Calculated results with some random noise added

Crystal & Symmetry & System & Functional & Remark & Result \\
\hline
wurtzite BeO & - & single Be vacancy in the first coordination shell of a vacancy on the O sublattice & approximate HSE06 & - & CBM-referenced depth of ε(-1/-2) 3.37 eV \\
bixbyite In2O3 & - & nearest-neighbor pair of nitrogen replacing an oxygen atom and a Mo_In substitution & approximate HSE06 & - & transition level below conduction band (+2/+1) 0.39 eV \\
α-Al2O3 & - & one C atom in place of a host O atom immediately neighbouring N occupying one O site & approximate HSE06 & - & charge transition level (+2/+1) below the conduction band minimum 4.96 eV \\
wurtzite AlN & - & Mg on Al's site next to Zn on Al's site & approximate HSE06 & - & 0/-1 transition level relative to the CBM (downward) 4.9 eV \\
α-SnO & P4/nmm & nearest-neighbour configuration of H at an interstitial site and a single F atom replacing O & approximate HSE06 & - & transition level below conduction band (+2/0) 0.61 eV \\
BN & F-43m & H interstitial beside C on the B site & approximate HSE06 & - & depth of the 0/-2 level below the CBM 0.36 eV \\
rutile SnO2 & P42/mnm & complex of the Ga_Sn substitutional defect and Zn at a site normally held by Sn at nearest-neighbour separation & approximate HSE06 & - & ε(-2/-3) measured down from the conduction band edge 0.83 eV \\
anatase TiO2 & - & complex of substitutional Mg on the Ti sublattice and an O vacancy & approximate HSE06 & Mg_Ti–v_O(+2) is lower with its parts further apart; the host may rearrange around Mg_Ti–v_O(+2) & transition level below conduction band (+2/0) 2.58 eV \\